Estimates, from a fitted model

# ML-estimated lattice constant a [Å]; ML-estimated heat of formation [eV/atom]; ML-estimated volume per atom [Å³]; ML-estimated heat conductivity [W/(m K)]; ML-estimated bulk modulus [GPa]
Dy6FeBi2 (P-62m) | 8.36 -0.56 27.3 1.28 60
La3BiC (Pm-3m, No. 221) | 5.093 -0.72 28.1 8.5 65
Li2AgH6 (Fm-3m) | 6.67 -0.08 8.75 3.75 27
Er3.9CoMg1.1 (F-43m) | 13.87 -0.19 25.4 1.00 57
NaBPbF2O3 (P6_3/m, No. 176) | 5.425 -2.13 12.51 2.30 53
GdMn2Br (Fm-3m, No. 225) | 4.992 -0.77 21.7 3.12 46
CdSbPd5 (P4/mmm, No. 123) | 4.009 -0.41 16.46 47.4 140
Bi0.1Sb1.9Te3 (R-3m) | 4.263 -0.13 32.0 1.25 37